Surrogate-model predictions

At the ML-predicted HSE06 level, the Ag_Ga-Cr_i pair in wurtzite GaN [P63mc] shows a pair binding energy (Ag_Ga(-2) + Cr_i(+1) → Ag_Ga–Cr_i(-1)) of 1.74 eV.
According to ML-HSE06, a complex of substitutional Cl on the C site and Ca substituting for C at nearest-neighbour separation in 4H-SiC [P63mc] has a neutral complex dissociation energy of 3.05 eV.
According to ML-predicted HSE06, Li at a site normally held by Al as a nearest neighbour of As on the N sublattice in wurtzite AlN has a pair binding energy at total charge -1 of 1.8 eV.
At the surrogate HSE06 level, an Al atom occupying a Ga site next to a F atom at an interstitial site in β-Ga2O3 shows a charge-conserving binding energy for Al_Ga(0) + F_i(-1) → Al_Ga–F_i(-1) of 0.14 eV.